Estimates, from a fitted model

For each compound: ML-estimated forbidden gap [electron volts]; ML-estimated thermal conductivity [W/mK]; ML-estimated melting point [kelvins]
potassium zinc nickel fluoride KZn0.8Ni0.2F3, 6.37 3.1 1200
Tl2RbCuF6, 2.71 0.9 880
In3Na0.7Ag0.3Te5, 0.95 0.77 910
Be0.01Cd0.99SiP2, 2.24 12 1400
Cs4BiP3Se7, 1.51 0.42 890
rhodium iron iodide Rh0.7Fe0.3I3, 1.48 0.9 680
Gd(GaS2)3, 2.80 1.2 1400
P3Pb2Se7, 1.75 0.9 840
Rb2OPt3Se6, 1.21 1.2 950
rubidium potassium rhenium fluoride Rb0.6K1.4ReF8, 2.02 1.0 580
HfScCuS4 (Imma), 1.24 1.8 1600
CsZnSbO3, 3.61 1.1 1100
sodium indium gallium telluride NaIn0.78Ga0.22Te2 (I-42d, no. 122), 1.53 0.67 930
Be3Ag2(PbS4)2, 1.64 1.1 1100
cesium magnesium bromide CsMgBr3, 6.54 0.57 810
cobalt vanadium oxide Co2.29V0.71O4, 1.95 3.5 1500
Nd3Si2S8Cl, 3.01 1.0 1500
potassium lutetium telluride KLuTe2 (R-3m, no. 166), 2.50 2.1 1600
Ba0.94Eu0.06CeCuS3, 1.87 1.0 1600
Ca3.96Ba0.04GdB3S10, 3.13 1.2 1300
Rb0.06Cs1.94VAgS4, 1.79 0.69 1000
gallium copper oxide Ga2CuO4, 2.66 6.2 1600
Cs6Nd2Al2CdS10, 3.28 0.54 1400
BeCl1.8F0.2, 8.08 2.2 580